Estimates for ideal, clean interfaces

Formula & Method & Work of separation (WoS) [J/m^2] \\
\hline
film of Lu₂Si₂O₇(010) on ScN(100) & ML-r2SCAN+rVV10 & 1.47 \\
film of hexagonal Co(0001) on Gd₂BiO₂(103) & ML-r2SCAN+rVV10 & 2.11 \\